Surrogate-model predictions

CSi in F-43m, migration of the P interstitial, 3C, neutral charge state | estimated r²SCAN | migration barrier: 1.54 eV